# Estimates from a network trained on simulations for real and hypothetical materials

With ML-HSE06 with spin–orbit coupling, we obtain for the AlGaP (Al content 50%)/In0.375Al0.0625Ga0.5625As0.125P0.875 heterojunction on a (001) GaAs substrate (remark: this method failed a lab check) a conduction band discontinuity ΔEc (positive if higher in In0.375Al0.0625Ga0.5625As0.125P0.875) of 0.3 eV.
Calculations on the GaAs/Al0.625Ga0.375As0.5625P0.4375 heterojunction on a (110) Ge substrate with ML-HSE06 with spin–orbit coupling (remark: this method failed a lab check) yield a conduction band discontinuity ΔEc (positive if higher in Al0.625Ga0.375As0.5625P0.4375) of 0.2 eV.
With ML-HSE06 with spin–orbit coupling, we obtain for the InGaAs (In content 68.75%)/InAlAs (In content 6.25%) heterojunction on a (001) InP substrate (remark: this method failed a lab check) a conduction band discontinuity ΔEc (positive if higher in In0.0625Al0.9375As) of 0.8 eV.
With ML-HSE06 with spin–orbit coupling, we obtain for the GaSb/In0.875Al0.125As0.875Sb0.125 heterojunction on a (110) GaSb substrate (remark: this method failed a lab check) a conduction band discontinuity ΔEc (positive if higher in In0.875Al0.125As0.875Sb0.125) of -0.8 eV.
With ML-HSE06 with spin–orbit coupling, we obtain for the In0.4375Al0.5Ga0.0625Sb/InGaAs (In content 68.75%) heterojunction on a (001) InP substrate (remark: this method failed a lab check) a conduction band discontinuity ΔEc (positive if higher in In0.6875Ga0.3125As) of -0.9 eV.
With ML-HSE06 with spin–orbit coupling, we obtain for the In0.9375Ga0.0625As0.9375Sb0.0625/GaAs0.0625P0.3125Sb0.625 heterojunction on a (110) InP substrate (remark: this method failed a lab check) a conduction band discontinuity ΔEc (positive if higher in GaAs0.0625P0.3125Sb0.625) of 0.7 eV.
With ML-HSE06 with spin–orbit coupling, we obtain for Al0.8125Ga0.1875P/GaAs0.375P0.625 on ZnS0.8125Se0.1875(110) (remark: this method failed a lab check) a conduction band discontinuity ΔEc (positive if higher in GaAs0.375P0.625) of 0.4 eV.
With ML-HSE06 with spin–orbit coupling, we obtain for the InAlAs (In content 56.25%)/In0.9375Al0.0625As0.6875Sb0.3125 heterojunction on a (001) GaSb substrate (remark: this method failed a lab check) a conduction band discontinuity ΔEc (positive if higher in In0.9375Al0.0625As0.6875Sb0.3125) of -0.4 eV.